Estimates for ideal, clean interfaces

When a film of tetragonal Ti2N (110) on tetragonal Pr2O2Te (101) is calculated with ML-predicted r²SCAN+rVV10 (remark: this method failed a lab check: work of separation), the work of separation is 2.11 J/m². When a film of orthorhombic ZrPtGe (101) on orthorhombic CsCuO (110) is calculated with ML-predicted r²SCAN+rVV10 (remark: this method failed a lab check: work of separation), the work of separation is 0.64 J/m². When Fm-3m InTe(100) on F-43m CuI(110) is calculated with ML-predicted r²SCAN+rVV10 (remark: this method failed a lab check: work of separation), the work of separation is 0.33 J/m². When I-42m Cu2ZnGeSe4(001) on I-4 Cu2ZnSnS4(100) is calculated with ML-predicted r²SCAN+rVV10, the work of separation is 0.68 J/m². When a film of cubic SrS (100) on tetragonal MnO2 (110) is calculated with ML-predicted r²SCAN+rVV10, the work of separation is 0.94 J/m². When a NiAl (110)/HfN (110) (rock salt type) stack is calculated with ML-predicted r²SCAN+rVV10 (remark: this method has passed no lab check, and failed one on pairs that react), the work of separation is 3.05 J/m². When I4/mmm TiH2(101) on P63mc CuI(10-10) is calculated with ML-predicted r²SCAN+rVV10 (remark: this method failed a lab check: work of separation), the work of separation is 0.61 J/m². We ran ML-predicted r²SCAN+rVV10 on a film of hexagonal Pd2Si (0001) on orthorhombic Si2N2O (100) (remark: this method failed a lab check: work of separation) and found that its work of separation is 2.43 J/m². When P-3m1 Zr5Te6(11-20) on Cmmm CdUO4(010) is calculated with ML-predicted r²SCAN+rVV10 (remark: this method failed a lab check: work of separation), the work of separation is 1.91 J/m². We ran ML-predicted r²SCAN+rVV10 on a film of tetragonal PtS (112) on rhombohedral MgPdF6 (01-12) and found that its work of separation is 0.74 J/m². We ran ML-predicted r²SCAN+rVV10 on a film of orthorhombic BaI2 (001) on trigonal BaMg2P2 (0001) and found that its work of separation is 0.39 J/m². When a film of tetragonal VNi3 (101) on tetragonal Ta5Ge3 (110) is calculated with ML-predicted r²SCAN+rVV10, the work of separation is 4.98 J/m². When a film of rhombohedral Ni3S2 (01-12) on cubic YPd3 (100) is calculated with ML-predicted r²SCAN+rVV10, the work of separation is 2.85 J/m². We ran ML-predicted r²SCAN+rVV10 on a film of orthorhombic PtSi (011) on cubic BaNbO3 (110) and found that its work of separation is 1.58 J/m². We ran ML-predicted r²SCAN+rVV10 on a film of hexagonal TiSe (10-10) on cubic K2Te (111) (remark: this method failed a lab check: work of separation) and found that its work of separation is 0.19 J/m². When a film of hexagonal TaSi2 (0001) on rhombohedral Bi2Se3 (0001) is calculated with ML-predicted r²SCAN+rVV10 (remark: this method failed a lab check: work of separation), the work of separation is 0.87 J/m². When a film of tetragonal Mo2N (001) on hexagonal Sm (0001) is calculated with ML-predicted r²SCAN+rVV10, the work of separation is 3.26 J/m². When a film of cubic PmPo (100) on cubic HfMo2 (110) is calculated with ML-predicted r²SCAN+rVV10, the work of separation is 2.35 J/m². When a film of cubic CuAu3 (100) on tetragonal SnO (001) is calculated with ML-predicted r²SCAN+rVV10 (remark: this method failed a lab check: work of separation), the work of separation is 1.39 J/m². When a film of cubic Cu (111) on cubic RbCaF3 (110) is calculated with ML-predicted r²SCAN+rVV10 (remark: this method failed a lab check: work of separation), the work of separation is 0.56 J/m². When a film of cubic TbZn (100) on cubic LuIr2 (110) is calculated with ML-predicted r²SCAN+rVV10, the work of separation is 4.31 J/m². When Pm-3m SrZrO3(100) on F-43m CuI(110) is calculated with ML-predicted r²SCAN+rVV10, the work of separation is 0.63 J/m². We ran ML-predicted r²SCAN+rVV10 on a film of tetragonal CuAlS2 (101) on tetragonal CdSnAs2 (110) and found that its work of separation is 0.72 J/m². We ran ML-predicted r²SCAN+rVV10 on a film of rhombohedral NaInS2 (10-14) on rhombohedral Ba2PCl (01-12) and found that its work of separation is 0.46 J/m².